# Output of a DFT surrogate

ML-r²SCAN+rVV10 run on C20H24N2O14Rb2 [R-3m] finished: E_f = -0.60 eV atom⁻¹
ML-r²SCAN with HSE06 band edges run on ScB12 on GaP(001) (remark: this method failed a lab check) finished: n-type SBH = 0.89 eV
ML-DFT-HSE06 run on CrCu3B16H24O20 [Pmn21] finished: ε_∞ = 2.69
ML-r²SCAN+rVV10 run on single-layer SnO on a Td-MoTe2 electrode finished: unrelaxed work of separation W_sep = 0.20 J/m^2
ML-r²SCAN+rVV10 with HSE06 band edges run on W (110) on a MgF2 (100) (rutile type) substrate finished: n-type SBH = 2.86 eV
ML-DFT-r2SCAN run on ScMg4Ag [P4/mmm], (101) surface finished: WF = 3.57 eV
an ML model of the study of adsorption in HSE06+D4 (starting from r²SCAN's structures) run on W2SiC [P63/mmc], (21-30) surface finished: ΔE_H* (HSE06+D4) = -0.81 eV
ML-DFT-HSE06 run on Li3Mn3Te6Mo2S6 [Pbcn] finished: predicted band gap E_g = 0.63 eV
ML-HSE06 + SOC run on CdSe/Zn0.1875Cd0.8125Se0.375Te0.625 interface, (001) orientation, at the in-plane lattice constant of MgTe (remark: this method failed a lab check) finished: barrier height for holes going from the first layer to the second layer = -0.37 eV
an ML model of the study of adsorption in HSE06+D4 (starting from r²SCAN's structures) run on (11-22)-oriented Ce2CuGa3 surface [P6/mmm] finished: ΔE_S* (HSE06+D4) = -2.90 eV
ML-DFT-r2SCAN run on CoRuSi2 [P21/m] finished: G = 112 GPa
ML-r²SCAN+U run on KIr2O4 [P21/m] finished: G = 33.3 GPa
an ML model of an optimally tuned hybrid with spin-orbit coupling run on SrGa2Se4 [Cccm] finished: predicted band gap E_g = 3.29 eV
ML-DFT-r2SCAN run on SrEr2O4 [Pnma] finished: hole effective mass = 2.91 m_0
ML-r²SCAN with HSE06 band edges run on SrAl2S4 [Fddd], nickel replacing aluminum, in the growth that favours it most (remark: further charges may be stable) finished: formation energy (E_F = E_g/2) = 0.62 eV
ML-HSE06 + SOC run on ZnSSe (Se fraction 0.0625)/ZnS interface, (110) orientation, at the in-plane lattice constant of CdS (remark: this method failed a lab check) finished: barrier height for holes going from the first layer to the second layer = 0.04 eV
ML-r²SCAN+rVV10 run on C2/m HgCdO2 (11-1) on top of F-43m GaSb (111)A (remark: this method failed a lab check) finished: ideal work of separation (W_sep) = 1.15 J/m^2
ML-r²SCAN+rVV10 run on Ba10Te3Se2F10 [I4/mmm] finished: K_0 = 46.9 GPa
ML-DFT-r2SCAN run on Li2NiInS4 [I-42m] finished: unscreened plasma frequency = 1.19 eV
ML-r²SCAN+rVV10 with HSE06 band edges run on R-3m As (0001)/P6_3mc CdSe (11-20) interface (remark: this method failed a lab check) finished: n-type SBH = 0.06 eV
ML-r²SCAN+rVV10 run on Cu3Au (111) on a Hf-terminated HfB2 (0001) (aluminium diboride type) substrate (remark: this method failed a lab check) finished: separation work = 4.16 J/m^2
ML-r²SCAN+rVV10 run on R3m GeTe(11-20) on I-42d AgGaSe2(110) (remark: this method failed a lab check) finished: ideal work of separation (W_sep) = 0.51 J/m^2
ML-DFT-r2SCAN run on (100)-oriented CuCd surface [Pmma] finished: WF = 4.43 eV
ML-DFT-r2SCAN run on Ag2Zn3GdO6 [C2/m] finished: E_f = -1.53 eV atom⁻¹